Predictions of a model fitted to DFT for possibly hypothetical materials.

* AuZnPtGe<sub>2</sub> [I-4m2, tetragonal]: ML-r2SCAN Q<sub>LSP</sub> (−ε′/ε″) at 633 nm 0.28
* GaSnSe [R-3m, rhombohedral]: ML-r2SCAN+rVV10 and r2SCAN absolute infrared intensity of the most intense band 274 km/mol
* Sr2Mg2Sb2O [I4/mmm]: ML-r2SCAN and r2SCAN+rVV10 refractive index n 2.85
* SrNd<sub>2</sub>O<sub>4</sub> [Pnma, orthorhombic]: ML-HSE06 n<sub>max</sub> − n<sub>min</sub> 0.046
* SrPt<sub>4</sub>Ga<sub>3</sub> [R-3m, rhombohedral]: ML-r2SCAN cohesive energy per atom 4.91 eV per atom
* BaEuH<sub>5</sub> [I4<sub>1</sub>md, tetragonal]: ML-r2SCAN interband ε<sub>2</sub> at 0.5 eV 5.2
* P2<sub>1</sub>/m TaSe<sub>3</sub>(10-2) deposited on R-3c PrAlO<sub>3</sub>(10-14), coincidence cell 3: ML-r2SCAN+rVV10 with HSE06 band edges (remark: this method failed a lab check; 4f levels left out) p-type Schottky barrier height 2.90 eV
* Mg3Ba3SnS8 [C2]: ML-r2SCAN+rVV10 shifted to the HSE06 gap double refraction at long wavelengths 0.043
* Eu<sub>2</sub>Np<sub>3</sub>SiB<sub>2</sub>O<sub>16</sub> [P2<sub>1</sub>, monoclinic]: ML-r2SCAN B/G ratio 2.34
* Hf<sub>4</sub>IrPd [I422, tetragonal]: ML-r2SCAN formation enthalpy with spin-orbit coupling -0.60 eV per atom
* CsNa<sub>2</sub>Cu<sub>3</sub>P<sub>2</sub> [R-3m, rhombohedral]: ML-r2SCAN+rVV10 vibrational contribution to the free energy at 600 K -176 meV per atom
* Sr<sub>2</sub>Au<sub>4</sub>Zn<sub>3</sub>Bi [P-4m2, tetragonal]: ML-r2SCAN formation enthalpy with spin-orbit coupling -0.52 eV per atom
* HgGa<sub>2</sub>Se<sub>2</sub> [R-3m, rhombohedral]: ML-r2SCAN specific heat c<sub>v</sub> at 298 K 0.244 J/g·K
* La<sub>3</sub>ZrCa<sub>2</sub> [P-4m2, tetragonal]: ML-r2SCAN C<sub>44</sub> 20.0 GPa
* Pb(SeCN)Cl [Pnma, orthorhombic]: ML-r2SCAN c-axis hole effective mass 1.27 m0
* Ba<sub>6</sub>Ti<sub>2</sub>ON [Fm-3m, cubic]: ML-r2SCAN cohesive energy including spin-orbit coupling 3.64 eV per atom